Rough figures, taken from calculations and perturbed at random

At the approximate HSE06 level, the -1 state of P(i) in zinc-blende ZnTe (remark: The final single points moved r2SCAN's barrier by -0.15 eV, so it depends on the k-points, or on which electronic state a run finds) shows a long-range migration barrier (at least along [1 0 -1]) of 0.66 eV.

At the approximate HSE06 level, mobile interstitial Sb in charge state +5 in TiO2 (rutile) (remark: r2SCAN's barrier changed by -0.58 eV from the smaller supercell to the larger, so it may not be converged in the cell's size) shows an energy barrier for diffusion (excluding formation) (within the (0 0 1) plane) of 1.18 eV.

At the approximate HSE06 level, Hf(i) carrying total charge +2 in ZrO2 (monoclinic) shows a kinetic barrier to long-range diffusion (along [1 0 0]) of 2.26 eV.

At the approximate r2SCAN level, interstitially diffusing Zn carrying total charge 0 in silicon shows a migration barrier (in all three dimensions) of 0.8 eV.

At the approximate r2SCAN level, the Au_Rh-V_Rh pair in Rh (Fm-3m) (fcc) shows a migration barrier (in all three dimensions) of 1.87 eV.

At the approximate r2SCAN level, the interstitial Pd atom, q = +2 in Y3Al5O12 (Ia-3d) (garnet) shows an activation energy for migration (in all three dimensions) of 1.05 eV.

At the approximate r2SCAN level, vacancy-mediated N_O (V_O partner) in charge state +1 in rhombohedral LiTaO3 shows a migration barrier (within the (0 0 1) plane) of 1.21 eV.

According to approximate HSE06, the Cr interstitial in the +1 charge state in 3C-SiC (unpaired electrons: 5) has a migration barrier (in all three dimensions) of 2.74 eV.

At the approximate r2SCAN level, interstitial Ge [+2] in MoS2 (P63/mmc) (bulk 2H) (remark: r2SCAN's barrier changed by -0.16 eV from the smaller supercell to the larger, so it may not be converged in the cell's size) shows an activation energy for migration (within the (0 0 1) plane) of 1.45 eV.

At the approximate HSE06 level, interstitial H atoms carrying total charge +1 in hafnon, HfSiO4 shows a migration barrier (along [0 0 1]) of 0.31 eV.

At the approximate r2SCAN level, mobile interstitial Zr in the +2 charge state in Si2N2O (Cmc21) (orthorhombic, unpaired electrons: 2) shows a rate-limiting migration barrier (along [0 0 1]) of 1.35 eV.

At the approximate HSE06 level, diffusing P interstitials in charge state +5 in GeO2 (P42/mnm) (rutile) (remark: r2SCAN's barrier changed by +0.40 eV from the smaller supercell to the larger, so it may not be converged in the cell's size) shows a migration barrier (along [0 0 1]) of 1.98 eV.

According to approximate r2SCAN, Ti atom at an interstitial site in the +2 charge state in germanium (unpaired electrons: 2) has a migration enthalpy (in all three dimensions) of 1.06 eV.

According to approximate HSE06, H in interstitial configuration carrying total charge -1 in bixbyite Y2O3 (remark: The lowest form's or the saddle's largest moves, in the smaller cell and then in HSE06, add up to over 0.8 Å, so HSE06's value is less sure) has a migration enthalpy (in all three dimensions) of 1.53 eV.

At the approximate HSE06 level, the interstitial P atom [+5] in fluorite CaF2 (remark: 7 of the search's elastic bands or relaxations gave no result, which could hide a lower path; In r2SCAN a form with the displaced host atom further from the guest, or the host further rearranged, lies up to 0.1 eV below the lowest compact form; In r2SCAN the search met a form with two or more host atoms on other elements' sites, 2.6 eV under the path's top) shows an energy barrier for diffusion (excluding formation) (in all three dimensions) of 2.64 eV.

At the approximate r2SCAN level, diffusing W interstitials in charge state 0 in C (Fd-3m) (diamond-cubic) shows a migration barrier (in all three dimensions) of 3.75 eV.

According to approximate r2SCAN, Na migration by the interstitial mechanism in ZnO (P63mc) (wurtzite, charge +1) has a migration energy (within the (0 0 1) plane) of 0.6 eV.

At the approximate r2SCAN level, Pt atom at an interstitial site in charge state 0 in SnO (tetragonal) shows a kinetic barrier to long-range diffusion (within the (0 0 1) plane) of 1.18 eV.

At the approximate r2SCAN level, B(Ga) diffusing via V(Ga) in the -3 charge state in GaP (zinc-blende) (remark: The lowest form's or the saddle's largest moves, in the smaller cell and then in HSE06, add up to over 0.8 Å, so HSE06's value is less sure) shows a migration energy (in all three dimensions) of 2.94 eV.

According to approximate r2SCAN meta-GGA, interstitial vanadium diffusion in zinc-blende boron monoarsenide (q = +1, unpaired electrons: 2) has a migration barrier (in all three dimensions) of 2.35 eV.

According to approximate r2SCAN, interstitially diffusing Sn in charge state +4 in YF3 (Pnma) (orthorhombic) has an activation energy for migration (along [0 1 0]) of 1.49 eV.